Properties predicted by machine learning for known or invented materials (not first-principles results).

With an ML model of a dielectric-dependent hybrid+SOC, we obtain for the LaGaO3/PbTi0.5Hf0.5O3 heterojunction grown on LaScO3(001) (remark: this method failed a lab check) a valence band lineup (LaGaO3 measured from PbHf0.5Ti0.5O3) of -0.92 eV.
With an ML model of a dielectric-dependent hybrid+SOC, we obtain for β-Al0.75Lu1.25O3/β-Ga2O3 on β-Al0.25Ga1.75O3(−201) (remark: this method failed a lab check) a valence band lineup (β-Al0.75Lu1.25O3 measured from β-Ga2O3) of 0.51 eV.